monolayer WSi2N4 contacted by HfN(100) by ML-r2SCAN+rVV10 with HSE06 band edges (remark: this method failed a lab check) => electron barrier height 0.0 eV
monolayer GaS on V(110) by ML-r2SCAN+rVV10 with HSE06 band edges (remark: this method failed a lab check) => electron barrier height 1.5 eV
monolayer BiOI on Ta(111) by ML-r2SCAN+rVV10 with HSE06 band edges (remark: this method failed a lab check) => electron barrier height -0.7 eV
monolayer HfSe2 contacted by Sn(101) by ML-r2SCAN+rVV10 with HSE06 band edges (remark: this method failed a lab check) => electron barrier height 0.2 eV
monolayer PtTe2 contacted by Pb(100) by ML-r2SCAN+rVV10 with HSE06 band edges (remark: this method failed a lab check) => electron barrier height 0.7 eV
monolayer MoSe2 contacted by Mo(100) by ML-r2SCAN+rVV10 with HSE06 band edges (remark: this method failed a lab check) => electron barrier height 0.7 eV
monolayer α-In2Se3 (tetrahedral In down) contacted by Mo(111) by ML-r2SCAN+rVV10 with HSE06 band edges (remark: this method failed a lab check) => electron barrier height 0.4 eV
monolayer SnS2 contacted by 1T-TaS2 by ML-r2SCAN+rVV10 with HSE06 band edges (remark: this method failed a lab check) => electron barrier height 0.4 eV